Estimates for ideal, clean interfaces

Within estimated r2SCAN+rVV10, the Hf(0001)–LaInO3(100) (orthorhombic perovskite structure) interface (remark: this method failed a lab check: a work of adhesion's change between two substrates) is found to have an interfacial cleavage energy of 3.87 J/m². V3Ge(100) (Pm-3n) grown on SrTl(110) (Pm-3m) was studied in estimated r2SCAN+rVV10, where its work of separation (WoS) equals 1.86 J/m². Gd3GaO6(110) (Cmc21) grown on Te2O5(001) (P21) was studied in estimated r2SCAN+rVV10, where its work of separation (WoS) equals 1.73 J/m². BaZnO2(01-12) (P3121) grown on Ga2O3(100) (C2/m) was studied in estimated r2SCAN+rVV10, where its work of separation (WoS) equals 1.38 J/m². Within estimated r2SCAN+rVV10, TaAs(101) (I41md) grown on B6P(01-12) (R-3m) (remark: this method failed a lab check: work of separation) is found to have a work of separation (WoS) of 2.67 J/m². I41/amd Sn(100) on I-42m Cu2CdSiTe4(001) was studied in estimated r2SCAN+rVV10 (remark: this method failed a lab check: work of separation), where its work of separation (WoS) equals 0.62 J/m². Within estimated r2SCAN+rVV10, PbS(100) (Fm-3m) grown on SrS2(001) (I4/mcm) is found to have a work of separation (WoS) of 0.58 J/m². Within estimated r2SCAN+rVV10, P-4m2 Si3Ge(210) [diamond structure (310)] on I-42m Cu2CdGeSe4(001) is found to have a work of separation (WoS) of 0.9 J/m². Hf2Si(101) (I4/mcm) grown on NbN(100) (Fm-3m) was studied in estimated r2SCAN+rVV10, where its work of separation (WoS) equals 3.14 J/m². Within estimated r2SCAN+rVV10, the Al(111)–W5Si3(101) (W5Si3 structure) interface (remark: this method has passed no lab check, and failed one on pairs that react) is found to have an interfacial cleavage energy of 3.3 J/m². Within estimated r2SCAN+rVV10, CuAlO2(10-10) (P63/mmc) grown on CdSnP2(110) (I-42d) is found to have a work of separation (WoS) of 0.69 J/m². Within estimated r2SCAN+rVV10, TaN(10-10) (P-6m2) grown on LaOF(001) (P4/nmm) (remark: this method failed a lab check: work of separation) is found to have a work of separation (WoS) of 1.07 J/m².